Estimated by a model fitted to DFT

[ML-HSE06] zircon-type ZrSiO4, complex of a C_O substitution and Cl at an O site (remark: shallow levels aren't counted): +3/+1 ionization level above the VBM = 2.46 eV
[surrogate HSE06] monoclinic ZrO2 (space group P21/c), Nb on the Zr sublattice directly beside one Ni atom in place of a host Zr atom (remark: shallow levels aren't counted): ε(+1/0) measured down from the conduction band edge = 3.83 eV
[surrogate HSE06] 3C-SiC (space group F-43m), N_C substitution paired with an extra, interstitial chlorine atom (remark: shallow levels aren't counted): +2/0 thermodynamic level (from VBM) = 1.33 eV
[estimated HSE06] zinc-blende GaP (space group F-43m), Li replacing a Ga atom next to Y substituting for Ga: binding energy when E_F lies at the conduction band's bottom = 0.08 eV
[ML-estimated HSE06] m-HfO2, single Fe atom replacing Hf and F occupying one O site side by side: binding energy (positive if they attract) (Fermi level at the host's own trapped hole's level) = -0.17 eV
[ML-predicted HSE06] wurtzite GaN, nearest-neighbour pair of K at a site normally held by Ga and Mg occupying one Ga site: binding energy (attraction positive) for K_Ga(+1) + Mg_Ga(-1) → K_Ga–Mg_Ga(0) = 0.82 eV
[ML-predicted r2SCAN] WS2, +1 state of the Sc interstitial, bulk 2H: migration barrier = 1.57 eV
[ML-predicted HSE06] ZB GaAs, P_Ga substitution beside niobium in place of one gallium atom: pair binding energy for a Fermi level at mid-gap = 0.16 eV